Formula & Symmetry & System & Method & Remark & Result \\
\hline
orthorhombic Co$_2$FeN$_3$ & Imm2, orthorhombic & (010) face & ML-RPBE & - & adsorption energy of C by RPBE 2.98 eV \\
P4$_2$/mnm magnesium fluoride (100)/P4/nmm barium hydride chloride (001) interface & - & - & ML-r²SCAN+rVV10 with HSE06 band edges & - & valence offset (film less substrate) -4.74 eV \\
amorphous SiO$_2$/HfO$_2$ interface modified by an oxide layer of 75 at.% Pb and 25 at.% Y on a cation basis & - & - & ML-r²SCAN & a learned potential made the glass; this method failed a lab check; the HfO2 is largely crystalline & threshold shift -0.797 V \\
monoclinic Be$_{15}$NiO$_{16}$ & P2$_1$, monoclinic & - & ML-r²SCANh & - & electronic permittivity 3.02 \\
In0.25Ga0.75P/Al0.25Ga0.75P0.5Sb0.5 on InP(110) & - & - & ML-HSE06 + spin-orbit coupling & this method failed a lab check & hole barrier from the first layer into the second -0.37 eV \\
monoclinic PbUSiO$_6$·Li$_2$O & P2$_1$/c, monoclinic & - & ML-r²SCAN & - & hole mass 3.8 m_e \\
triclinic LiYMo$_6$S$_8$ & P1, triclinic & neutral missing sulfur atom, S-rich & ML-r²SCAN & - & formation energy 3.59 eV \\
Sc$_3$FeC$_4$ on an AlGaAs$_2$(001) substrate & - & - & ML-r²SCAN with HSE06 band edges & this method failed a lab check & electron barrier 0.62 eV \\
triclinic Y$_5$V$_2$O$_{12}$ & P$\bar{1}$, triclinic & - & ML-r²SCAN+U & - & estimated band gap 1.03 eV \\
tetragonal CsYScThSe$_2$ & P4mm, tetragonal & - & ML-r²SCAN & - & shear modulus 22.4 GPa \\
orthorhombic Tb$_7$Hf$_6$ScO$_{24}$ & Pmc2$_1$, orthorhombic & (102) face & ML-r²SCAN & 4f levels left out & ionization potential 5.98 eV \\
amorphous La60Mg21Ta19 oxide & - & - & ML-r²SCAN & a learned potential made the glass & formation energy -3.30 eV/atom \\